Properties predicted by machine learning (not first-principles results).

tetragonal GaAgSiS4 [I-4], nickel-for-gallium substitution (Ni_Ga) by ML-r²SCAN with HSE06 band edges (remark: further charges may be stable) => (+/0) level relative to the valence band maximum 0.40 eV
V2W2O11 [R-3m], O vacancy by ML-DFT-HSE06 (remark: further charges may be stable) => (+/0) level relative to the valence band maximum 2.66 eV
triclinic SnHf3Sr4O12 [P-1], bromine-for-oxygen substitution (Br_O) by ML-DFT-HSE06 (remark: further charges may be stable) => (+/0) level relative to the valence band maximum 5.04 eV
PbPoO3 [R3c], W on Pb's site by ML-PBE0 (remark: further charges may be stable) => (+/0) level relative to the valence band maximum 2.82 eV
orthorhombic NpZnCsTe3 [Cmcm], zirconium-for-neptunium substitution (Zr_Np) by ML-DFT-HSE06 (remark: further charges may be stable) => (+/0) level relative to the valence band maximum 0.93 eV
cubic Bi4Au3Y3 [I-43d], zirconium-for-yttrium substitution (Zr_Y) by ML-DFT-HSE06 (remark: further charges may be stable) => (+/0) level relative to the valence band maximum 0.75 eV
monoclinic CaS2Rh2O2 [C2/c], antisite oxygen on the sulfur sublattice (O_S) by ML-DD-RSH-CAM (remark: further charges may be stable) => (+/0) level relative to the valence band maximum 0.26 eV
rhombohedral molybdenum ditelluride [R3m], fluorine-for-tellurium substitution (F_Te) by ML-r²SCAN+rVV10 with HSE06 band edges (remark: further charges may be stable) => (+/0) level relative to the valence band maximum 0.67 eV
SiC [F-43m], P on Si's site by ML-DFT-HSE06 (remark: further charges may be stable) => (+/0) level relative to the valence band maximum 2.21 eV
tetragonal germanium(IV) sulfide [I-42d], aluminum-for-germanium substitution (Al_Ge) by ML-DFT-HSE06 (remark: further charges may be stable) => (+/0) level relative to the valence band maximum 0.34 eV
Cu6GeWS8 [F-43m], W on Ge's site by ML-r²SCAN with HSE06 band edges (remark: further charges may be stable) => (+/0) level relative to the valence band maximum 1.02 eV
monoclinic MgS2Ge2N2 [C2/c], nitrogen vacancy (V_N) by ML-r²SCAN with HSE06 band edges (remark: further charges may be stable) => (+/0) level relative to the valence band maximum 1.98 eV
tetragonal ordered Mg0.25Hg0.25Cd0.5Se [I-42m], molybdenum-for-magnesium substitution (Mo_Mg) by ML-r²SCAN+rVV10 with HSE06 band edges (remark: further charges may be stable) => (+/0) level relative to the valence band maximum 1.42 eV
BeO [P63mc], Cr on Be's site by ML-r²SCAN with HSE06 band edges (remark: further charges may be stable) => (+/0) level relative to the valence band maximum 4.27 eV
monoclinic PtGeS [P21/c], fluorine-for-sulfur substitution (F_S) by ML-r²SCAN with HSE06 band edges (remark: further charges may be stable) => (+/0) level relative to the valence band maximum 0.92 eV
trigonal ordered WBSe2.75S0.25 [P-3m1], antimony-for-tungsten substitution (Sb_W) by ML-r²SCAN+rVV10 with HSE06 band edges (remark: further charges may be stable) => (+/0) level relative to the valence band maximum 0.33 eV
C5H4 [Cm], interstitial H by ML-DD-RSH-CAM (remark: further charges may be stable) => (+/0) level relative to the valence band maximum 2.28 eV
orthorhombic AgKS [Pnma], sulfur vacancy (V_S) by ML-DD-RSH-CAM (remark: further charges may be stable) => (+/0) level relative to the valence band maximum 1.33 eV
orthorhombic zirconium pyroarsenate [Pnnm], sulfur-for-oxygen substitution (S_O) by ML-r²SCAN with HSE06 band edges (remark: further charges may be stable) => (+/0) level relative to the valence band maximum 1.89 eV
AgBO2 [R-3m], F on O's site by ML-DFT-HSE06 (remark: further charges may be stable) => (+/0) level relative to the valence band maximum 2.66 eV
rhombohedral Bi3Mg3La [R-3], tellurium-for-bismuth substitution (Te_Bi) by ML-DFT-HSE06 (remark: further charges may be stable) => (+/0) level relative to the valence band maximum 1.00 eV
monoclinic ordered Ga0.25Al0.75N [Cm], sulfur-for-nitrogen substitution (S_N) by ML-DFT-HSE06 (remark: further charges may be stable) => (+/0) level relative to the valence band maximum 4.73 eV
triclinic TaAgS3 [P-1], antisite sulfur on the silver sublattice (S_Ag) by ML-r²SCAN with HSE06 band edges (remark: further charges may be stable) => (+/0) level relative to the valence band maximum 0.47 eV
rhombohedral WAl6O12 [R-3], hydrogen at an interstitial site (H_i) by ML-r²SCAN with HSE06 band edges (remark: further charges may be stable) => (+/0) level relative to the valence band maximum 3.55 eV
orthorhombic Sr3GeO [Pnma], nitrogen-for-germanium substitution (N_Ge) by ML-r²SCAN+rVV10 with HSE06 band edges (remark: further charges may be stable) => (+/0) level relative to the valence band maximum 0.38 eV
Na2Mo4O13 [P-1], Mo vacancy by ML-r²SCAN with HSE06 band edges (remark: further charges may be stable) => (+/0) level relative to the valence band maximum 1.36 eV
triclinic Al2O5P [P-1], hydrogen at an interstitial site (H_i) by ML-DFT-HSE06 (remark: further charges may be stable) => (+/0) level relative to the valence band maximum 3.75 eV
YBO2Te [Cmc21], Te vacancy by ML-DD-RSH-CAM (remark: further charges may be stable) => (+/0) level relative to the valence band maximum 2.48 eV
orthorhombic MgAs2O6 [Pbcn], native oxygen interstitial (O_i) by ML-r²SCAN with HSE06 band edges (remark: further charges may be stable) => (+/0) level relative to the valence band maximum 1.67 eV
hexagonal ScCa6N5 [P63/mcm], praseodymium-for-calcium substitution (Pr_Ca) by ML-DFT-HSE06 (remark: further charges may be stable; 4f levels left out) => (+/0) level relative to the valence band maximum 1.81 eV
monoclinic PbCs2Se2 [P21/c], antisite cesium on the selenium sublattice (Cs_Se) by ML-r²SCAN+rVV10 with HSE06 band edges (remark: further charges may be stable) => (+/0) level relative to the valence band maximum 1.31 eV
rhombohedral WMg3O6 [R-3], fluorine-for-oxygen substitution (F_O) by ML-r²SCAN with HSE06 band edges (remark: further charges may be stable) => (+/0) level relative to the valence band maximum 3.80 eV